Estimated by a model fitted to DFT

At the surrogate HSE06 level, the first-neighbour pair formed by N substituting for Si and a single Li interstitial in diamond cubic Si in Fd-3m shows a charge-neutral pair binding energy of 1.45 eV.
According to ML-predicted HSE06, a complex of substitutional selenium on the silicon sublattice and a C_i interstitial in 4H-SiC in P63mc (remark: shallow levels aren't counted) has a transition level below conduction band (+2/+1) of 2.49 eV.